# Properties predicted by machine learning for known or invented materials

ML-DFT-r2SCAN run on Li8Cu3PdPt4 (P63mc) finished: bare plasma frequency ω_pl = 4.51 eV
ML-DFT-r2SCAN run on Bi₂AuHf (P4/nmm) finished: intrinsic resistivity at 300 K = 36.7 μΩ cm
ML-r2SCAN with HSE06's shift run on non-crystalline Y₀.₅₄Lu₀.₄₆Ox (remark: a learned potential made the glass; this method failed a lab check) finished: predicted Tauc gap = 5.06 eV
ML-r2SCAN with hybrid band edges run on amorphous Nd₀.₈Zr₀.₂O₁.₆ on 4H-SiC (remark: a learned potential made the glass; this method failed a lab check; 4f levels left out) finished: conduction-band offset ΔE_c (Nd₀.₈Zr₀.₂O₁.₆ minus 4H-SiC) = -0.02 eV
ML-DFT-r2SCAN run on NiRa₂H₆(111) surface (Fm3̄m) finished: surface energy γ = 0.35 J m-2
ML-DFT-r2SCAN run on Mo₄Ni₂VAlHf (Fm3̄m) finished: average linear thermal expansion coefficient at 300 K = 7.1 ppm/°C
ML-DFT-r2SCAN run on Bi4Te5S (R-3m) finished: shear modulus G = 14.8 GPa
ML-r2SCAN with HSE06 band edges run on ordered PbZr₀.₅Ti₀.₅O₃ (P4mm), W_Zr (remark: further charges may be stable) finished: (+1/0) CTL above the VBM = 2.90 eV
ML-r2SCAN+U run on NiHfTeO6 (P-31c), (0001) surface finished: valence band maximum below the vacuum level = 7.36 eV
ML-DFT-HSE06 run on CrZnF₅ (P2₁/c) finished: predicted band gap = 5.01 eV
ML-r2SCAN+rVV10 run on amorphous Si75Li25 oxide (remark: a learned potential made the glass) finished: material density = 2.29 g/cm^3
ML-HSE06 with spin–orbit coupling run on In₀.₃₁₂₅Ga₀.₆₈₇₅As₀.₆₂₅P₀.₃₇₅/Ge heterojunction on a (001) GaAs substrate (remark: this method failed a lab check) finished: ΔE_v (In₀.₃₁₂₅Ga₀.₆₈₇₅As₀.₆₂₅P₀.₃₇₅ relative to Ge) = -0.62 eV
ML-r2SCAN+rVV10 run on amorphous K21As48Te31 (remark: a learned potential made the glass) finished: material density = 4.78 g/cm^3
ML-r2SCAN+rVV10 run on R-3m LiRhO2(10-14) on Fd-3m Gd2Ti2O7(110) (remark: this method failed a lab check) finished: work of interfacial separation = 1.42 J m-2
ML-DFT-r2SCAN run on ordered Hf₀.₁₈₇₅Zr₀.₅₆₂₅Ti₀.₂₅Co₂ (R3m), single Co ↔ Ti site swap, charge: 0 finished: formation energy of a pair of neighbouring anti-site defects = 0.45 eV
ML-r2SCAN+rVV10 with HSE06 band edges run on Pnnm Pd2B(110) on P42/mmc PtS(101) (remark: this method failed a lab check) finished: n-type Schottky barrier = 0.81 eV
ML-DFT-r2SCAN run on Sc2Ta3Ru (I4/mmm) finished: K_0 = 131 GPa
ML-r2SCAN+rVV10 run on MgTe₂O₅ (010) on cubic CuI (110) (remark: this method failed a lab check) finished: work of interfacial separation = 0.26 J m-2
ML-r2SCAN+rVV10 run on MgF₂ (110) on Te₂SP₇ (010) (Pmn2₁) (remark: this method failed a lab check) finished: work of interfacial separation = 0.25 J m-2
ML-r2SCAN with HSE06 band edges run on WMn₂CdO₆ (P1̄), Cd_Mn, in the growth that favours it most (remark: further charges may be stable) finished: defect formation energy E^f for a mid-gap Fermi level = 0.35 eV
ML-r2SCAN+rVV10 run on Bi (R-3m), dilute As solute finished: solution enthalpy referenced to the pure solute element = 0.29 eV
ML-r2SCAN+rVV10 run on monolayer WSe2 on Ru(11-20) finished: work of separation without relaxation = 1.42 J m-2
ML-r2SCAN+rVV10 run on Al₂NiDy(110) surface (Cmcm) finished: workfunction = 3.17 eV
ML-DFT-r2SCAN run on K2Na2MgBeO4 (P1) finished: formation energy per atom = -1.99 eV per atom